| formula | symmetry | system | theory | remark | valence band maximum below the vacuum level [eV] |
|---|---|---|---|---|---|
| barium mercury oxide (Ba₃₅HgO₃₆) | P3m1 | (0001) surface, from the bulk band edges | ML-r2SCAN+rVV10 | - | 3.04 |
| Zr2N2Se | P63/mmc | (10-10) surface, from the bulk band edges | ML-r²SCAN | - | 5.30 |
| Tl₂VO(Re₂O₇) | P2₁/c | (100) surface, from the bulk band edges | ML-HSE06 | - | 5.41 |
| Bi2ZnSe4 | R-3m | (0001) surface, from the bulk band edges | ML-HSE06 | - | 5.79 |
| ZnCl2 | Pbcn | (010) surface, from the bulk band edges | ML-r²SCAN | - | 8.15 |
| (100) Zn₂Ge₂SbAs₃ surface | C2 | from the bulk band edges | ML-HSE06 | - | 4.98 |
| cadmium beryllium oxide (CdBeO₂) | Pna2₁ | (010) surface, from the bulk band edges | ML-HSE06 | - | 6.86 |
| Y2BiInO7 | P-1 | (010) surface, from the bulk band edges | ML-HSE06 | - | 7.35 |
| MgHgCd2Se4 | I-42m | (102) surface, from the bulk band edges | ML-HSE06 | - | 6.37 |
| strontium sulfide (SrS) | Cmcm | (100) surface, from the bulk band edges | ML-r²SCAN | - | 4.71 |
| potassium strontium lead chloride (K₈SrPb₃Cl₁₆) | C2/m | (201) surface, from the bulk band edges | ML-r2SCAN+rVV10 | - | 6.31 |
| tantalum vanadium oxide (TaVO₅) | Pnma | (100) surface, from the bulk band edges | ML-r²SCAN | - | 8.80 |
| strontium calcium beryllium oxide (SrCa₃Be₂O₆) | P4̄2m | (110) surface, from the bulk band edges | ML-r²SCAN | - | 4.28 |
| Ba2GaO3F | P4/nmm | (001) surface, from the bulk band edges | ML-r2SCAN+U | - | 3.31 |
| (100) RbPH surface | P1 | from the bulk band edges | ML-r²SCAN | - | 3.04 |
| (010) Ca₇NbSi₂N₉ surface | P2₁/m | from the bulk band edges | ML-HSE06 | - | 3.08 |
| (130) LiMgPS₄ surface | I4̄ | from the bulk band edges | ML-r2SCAN+rVV10 | - | 6.76 |
| (301̄) Ag₂Al₂SeS₃ surface | C2 | from the bulk band edges | ML-HSE06 | - | 6.73 |
| strontium copper oxide (SrCu₂O₃) | Cmmm | (001) surface, from the bulk band edges | ML-r²SCAN | - | 2.07 |
| (010) Na₃ZrAg₂OF₁₀ surface | Cm | from the bulk band edges | ML-HSE06 | - | 7.60 |
| CuF2 | P42/mnm | (110) surface, from the bulk band edges | ML-HSE06 | - | 9.14 |
| (310) BeCd₂Se₂S surface | Cmc2₁ | from the bulk band edges | ML-HSE06 | - | 6.44 |
| NaBPH4S6F9 | P21 | (100) surface, from the bulk band edges | ML-HSE06 | - | 6.99 |
| (111) CsTiBO₄ surface | F4̄3m | from the bulk band edges | ML-HSE06 | - | 6.42 |
| (010) SrPdTe₂O₇ surface | Ama2 | from the bulk band edges | ML-r²SCAN | - | 5.16 |
| (011) C₈H₁₄CaCl₂N₆O₄ surface | P1̄ | from the bulk band edges | ML-HSE06 | - | 7.34 |
| (111̄) ZnP₂O₆ surface | C2/c | from the bulk band edges | ML-r²SCAN | - | 9.48 |
| (001) K₃SrHfCr₉Se₁₂ surface | P2₁ | from the bulk band edges | ML-r²SCAN | - | 3.27 |
| calcium bismuth chromium oxide (CaBiCrO₆) | P3̄1c | (112̄2) surface, from the bulk band edges | ML-r²SCAN | - | 6.53 |
| (010) AgSiP₃ surface | C2/m | from the bulk band edges | ML-HSE06 | - | 5.08 |
| strontium barium oxide (Sr₃BaO₄) | Cmmm | (201) surface, from the bulk band edges | ML-r²SCAN | - | 3.65 |
| SmHfF7 | P21/c | (20-1) surface, from the bulk band edges | ML-r²SCAN | 4f levels left out | 10.59 |